Estimates, from a fitted model

Columns: ML-estimated band gap E_g [electronvolts]; ML-estimated bulk modulus B [GPa]; ML-estimated characteristic Debye temperature [kelvin]; ML-estimated static dielectric constant
C0.75N0.25O | 5.91 6.4 190 2.41
Eu2Ge0.99Os0.01S4 | 1.97 45.2 250 11.2
TbErV2O8 | 3.55 131 410 11.2
Ce2N2S0.95O0.05 | 1.88 119 360 25.0
Gd0.98Eu0.02H3O3 (P63/m) | 5.74 71 390 13.1
Sr0.04Ca0.96NiP2O7 (P-1) | 4.78 80 530 8.2
Ca2BiTaO6 | 3.13 121 400 55
Bi3S2BrO11 | 3.64 66 260 30.7
Ag2GeO3 | 1.96 79 230 8.9
Zn0.53GeMn0.47N2 | 2.65 172 530 10.5
AgAl0.89Ga0.11Te2 | 2.08 43.5 180 9.2
SeF | 3.23 11.2 150 5.8
Ga2SnO3 | 1.80 92 360 15.2
AgSnP | 0.80 55 220 18.7
KTa0.6Nb0.4F6 | 6.36 15.8 200 5.9
GeNa2O4Rb2 | 4.46 45.1 300 8.3